At the ML-r2SCAN level, Ge1 Hf1 Rh2 (space group P2_1/m, #11) shows an elastic tensor component C66 of 88.5 GPa.
At the ML-r2SCAN level, Ba1 Lu2 O4 (space group Cmcm, #63) shows an elastic tensor component C66 of 61.0 GPa.